Surrogate-model predictions

the Zr-ended ZrB₂(0001)/Nb(110) interface was studied in ML-r2SCAN+rVV10 (remark: this method has passed no lab check, and failed one on pairs that react), where its work of separation equals 4.31 J/m². Within ML-r2SCAN+rVV10, tetragonal Ti₅Se₄(100) covered by cubic V₃Sb(110) is found to have a work of separation of 2.46 J/m². cubic Co(100) covered by cubic Pt(100) was studied in ML-r2SCAN+rVV10, where its work of separation equals 5.05 J/m². I4/mcm Hf2Ge(101) on Pnma HfSi(210) was studied in ML-r2SCAN+rVV10, where its work of separation equals 3.05 J/m². Pm-3m YB6(110) on I4/mmm Sr3Ti2O7(001) was studied in ML-r2SCAN+rVV10 (remark: this method failed a lab check: work of separation), where its work of separation equals 2.01 J/m². Within ML-r2SCAN+rVV10, monoclinic GdTaO₄(111̄) covered by rhombohedral LaCuO₂(011̄2) is found to have a work of separation of 1.3 J/m². Within ML-r2SCAN+rVV10, cubic Pt(111) covered by trigonal Co₂AlSi₂(011̄1) is found to have a work of separation of 4.07 J/m². Within ML-r2SCAN+rVV10, rhombohedral B₆As(101̄1) covered by monoclinic In₂Ge₂O₇(110) is found to have a work of separation of 2.4 J/m². tetragonal BaNb₇O₉(001) covered by rhombohedral Ti₈C₅(011̄2) was studied in ML-r2SCAN+rVV10, where its work of separation equals 3.08 J/m². Within ML-r2SCAN+rVV10, cubic K(110) covered by rhombohedral PtTe(0001) is found to have a work of separation of 0.96 J/m². orthorhombic YSi(010) covered by cubic V₃Si(111) was studied in ML-r2SCAN+rVV10, where its work of separation equals 2.39 J/m². Within ML-r2SCAN+rVV10, R-3m KErS2(0001) on Fm-3m Li2S(111) is found to have a work of separation of 0.41 J/m². Within ML-r2SCAN+rVV10, Mo(110) on ZrSi(210) (FeB structure) (remark: this method has passed no lab check, and failed one on pairs that react) is found to have a work of separation of 4.3 J/m². rhombohedral LaAlO₃(011̄2) covered by monoclinic Sr₂B₂O₅(001) was studied in ML-r2SCAN+rVV10, where its work of separation equals 1.5 J/m². Within ML-r2SCAN+rVV10, trigonal Ni₂In₃(0001) covered by hexagonal Ti₃Al(0001) is found to have a work of separation of 2.69 J/m². Within ML-r2SCAN+rVV10, monoclinic Cu₂SiSe₃(010) covered by hexagonal Hf₅Al₃N(101̄0) (remark: this method failed a lab check: work of separation) is found to have a work of separation of 2.12 J/m². P63/mmc Ti3AlC2(0001) on Cmmm Nb5B6(010) was studied in ML-r2SCAN+rVV10, where its work of separation equals 3.81 J/m². Within ML-r2SCAN+rVV10, P-3m1 CaMg2As2(0001) on F-43m ZnS(110) is found to have a work of separation of 0.77 J/m². Within ML-r2SCAN+rVV10, hexagonal Tl(101̄0) covered by tetragonal ZrSiSe(001) is found to have a work of separation of 0.57 J/m². Within ML-r2SCAN+rVV10, F-43m ZnSe(110) on Cmcm Sr2Ta2O7(010) is found to have a work of separation of 0.75 J/m². P4mm BaTiO3(100) on P42/nmc Zn3P2(001) was studied in ML-r2SCAN+rVV10, where its work of separation equals 0.97 J/m². Within ML-r2SCAN+rVV10, Fd-3m YNi2(111) on R-3c RhF3(0001) (remark: this method failed a lab check: work of separation) is found to have a work of separation of 6.02 J/m². Fd-3m YIr2(111) on I4/mmm TaNi2(112) was studied in ML-r2SCAN+rVV10, where its work of separation equals 4.94 J/m². tetragonal Cu₂ZnSiTe₄(001) covered by hexagonal MoTe₂(0001) was studied in ML-r2SCAN+rVV10, where its work of separation equals 0.36 J/m².